crystal  symmetry  case  theory  remark  result
Ag2ZrSe2O6F2  No. 64  point defect Al_Zr  ML-r2SCAN with HSE06 band edges  further charges may be stable  (+1/0) thermodynamic transition level above the valence band edge 0.57 eV
VCs2Br2Cl4  No. 139  -  ML-HSE06  -  estimated bandgap 2.05 eV
K2Ni2NpTe4  P-1  -  ML-r²SCAN  -  ΔEf -0.87 eV/atom
Al2AuPSe2  No. 119  -  ML-HSE06  -  estimated bandgap 1.52 eV
amorphous Sc69Ta23Si8 oxide  -  -  an ML model of a learned potential  -  volumetric mass density 4.89 g/cm³
ZnFe4Y2Si3  No. 115  -  ML-r²SCAN  -  plasma frequency 2.11 eV
ordered CdTe0.8Se0.2  No. 156  point defect V_Te, in the growth that favours it most  ML-r2SCAN+rVV10 with HSE06 band edges  further charges may be stable  E_form (EF at midgap) 1.32 eV
KAgZrO3  Cmcm  -  ML-r2SCAN+rVV10  -  electron effective mass m* 0.75 m_0